A fitted model's guesses for known or invented materials (not first-principles results)

We ran ML-HSE06 with spin–orbit coupling on In0.1875Ga0.8125As/AlAs on AlAs(001) (remark: this method failed a lab check) and found that its ΔE_v (In₀.₁₈₇₅Ga₀.₈₁₂₅As relative to AlAs) is 0.66 eV.